Estimates for ideal, clean interfaces

Within estimated r2SCAN+rVV10, Fm-3m Rh(110) on Fm-3m ThP(100) is found to have a work of separation of 3.62 J/m². Within estimated r2SCAN+rVV10, BaAg2(011) on an Al(110) substrate is found to have a work of separation of 1.26 J/m². Within estimated r2SCAN+rVV10, CuPd(110)/B-terminated aluminium diboride-structured TaB2(0001) (remark: this method has passed no lab check, and failed one on pairs that react) is found to have a work of separation of 3.48 J/m². ZrTe2(0001) on a Pb(111) substrate was studied in estimated r2SCAN+rVV10, where its work of separation equals 0.55 J/m². Pd2Si(0001) on a trigonal GeO2(10-10) substrate was studied in estimated r2SCAN+rVV10 (remark: this method failed a lab check: work of separation), where its work of separation equals 2.4 J/m². Os(0001)/orthorhombic perovskite-structured LaInO3(010) was studied in estimated r2SCAN+rVV10 (remark: this method failed a lab check: a work of adhesion's change between two substrates), where its work of separation equals 2.4 J/m². ScNi2(111) on a RbHoSe2(0001) substrate was studied in estimated r2SCAN+rVV10 (remark: this method failed a lab check: work of separation), where its work of separation equals 0.43 J/m². Ti3O(0001) on a Ho2O2Se(0001) substrate was studied in estimated r2SCAN+rVV10 (remark: this method failed a lab check: work of separation), where its work of separation equals 2.75 J/m². Within estimated r2SCAN+rVV10, Al(111) on a TaGe2(10-11) substrate is found to have a work of separation of 2.22 J/m². BeF2(10-10) on a ScAlO3(100) substrate was studied in estimated r2SCAN+rVV10, where its work of separation equals 1.83 J/m². Nb5Si3(100) on an YAg(110) substrate was studied in estimated r2SCAN+rVV10, where its work of separation equals 2.77 J/m². BaSe(100) on an Al2TiO5(010) substrate was studied in estimated r2SCAN+rVV10, where its work of separation equals 0.61 J/m². Ta2Te3(20-1) on a MgF2(101) substrate was studied in estimated r2SCAN+rVV10 (remark: this method failed a lab check: work of separation), where its work of separation equals 0.25 J/m². Within estimated r2SCAN+rVV10, Co(0001)/Ta-terminated aluminium diboride-structured TaB2(0001) (remark: this method has passed no lab check, and failed one on pairs that react) is found to have a work of separation of 5.32 J/m². Ni2In3(0001) on a TiTc(110) substrate was studied in estimated r2SCAN+rVV10, where its work of separation equals 2.75 J/m². Ga(111) on an Au(100) substrate was studied in estimated r2SCAN+rVV10, where its work of separation equals 2.25 J/m². Within estimated r2SCAN+rVV10, P63/mmc Ru(0001) on Cmcm BaPd(010) is found to have a work of separation of 1.85 J/m². Within estimated r2SCAN+rVV10, Fddd TiSi2(001) on Pmmn Cu3Sn(100) is found to have a work of separation of 2.56 J/m². Within estimated r2SCAN+rVV10, TiN(001)/rock salt-structured SrO(110) (remark: this method failed a lab check: a work of adhesion's change between two substrates) is found to have a work of separation of 1.4 J/m². Within estimated r2SCAN+rVV10, CsCl(110) on a SrNiF6(10-10) substrate is found to have a work of separation of 0.37 J/m². Co2FeAl(110) on a Zn(10-10) substrate was studied in estimated r2SCAN+rVV10, where its work of separation equals 3.02 J/m². Li(100) on a HfIr3(100) substrate was studied in estimated r2SCAN+rVV10, where its work of separation equals 3.57 J/m². Pm-3m TbZn(111) on Fm-3m PaN(100) was studied in estimated r2SCAN+rVV10, where its work of separation equals 2.31 J/m². Within estimated r2SCAN+rVV10, MoP(10-10) on a DyH2(111) substrate is found to have a work of separation of 2.41 J/m². rock-salt NbN(100) on a BeF2(10-11) substrate was studied in estimated r2SCAN+rVV10 (remark: this method failed a lab check: work of separation), where its work of separation equals 1.09 J/m². Within estimated r2SCAN+rVV10, tetragonal PbTiO3(100) on an InGaZnO4(11-20) substrate is found to have a work of separation of 1.88 J/m². Within estimated r2SCAN+rVV10, Ag(111) on a UO2F2(0001) substrate (remark: this method failed a lab check: work of separation) is found to have a work of separation of 0.44 J/m². Within estimated r2SCAN+rVV10, P21/c Ca3WO6(001) on I4/mmm Rb2HgO2(001) is found to have a work of separation of 0.97 J/m². Within estimated r2SCAN+rVV10, Sr2Nb2O7(010) on a KZnF3(110) substrate is found to have a work of separation of 0.81 J/m². Within estimated r2SCAN+rVV10, TmTl(110) on a P(010) substrate (remark: this method failed a lab check: work of separation) is found to have a work of separation of 1.56 J/m². Within estimated r2SCAN+rVV10, DyCl3(001) on a MgAl2O4(100) substrate is found to have a work of separation of 0.9 J/m². Pmmn Cu3Sn(100) on Cmcm Hf3AlN(021) was studied in estimated r2SCAN+rVV10, where its work of separation equals 3.22 J/m².